This document contains no calculations or measurements, only machine-learned estimates of what each named method would give. Some random noise has been added.

The ML-estimated r²SCAN interfacial segregation energy (energy at the preferred interface site, taking the semiconductor interior as zero) for zinc at an interstitial site where WSi2 meets Si(001) (remark: an idealized interface) is -2.6 eV.
The segregation energy per atom (most stable interface position minus a position inside the semiconductor) for an interface between HfSi and SiGe(110) containing boron on the Si sublattice (remark: an idealized interface), according to ML-estimated r²SCAN, is about -1.16 eV.
Property: best-site segregation energy; system: the Ir (fcc)/Si(001) heterointerface hosting arsenic on the Si sublattice (remark: an idealized interface); ML-estimated r²SCAN value: -0.95 eV.
The short answer is that the ML-estimated r²SCAN solute segregation energy (energy with the dopant at its preferred interface site less that with it in the semiconductor) for substitutional sulfur on the Si site at the junction of Pd5In3 and Si(111) (remark: an idealized interface) is -1.8 eV.
